Pd5Fe2Al in Pbam / ML-r2SCAN meta-GGA / imaginary part of the dielectric constant due to interband transitions at 0.5 eV 83
Rb<sub>2</sub>LiAl<sub>3</sub>F<sub>12</sub> in No. 166 / ML-r2SCAN meta-GGA / estimated minimum direct band gap 8.14 eV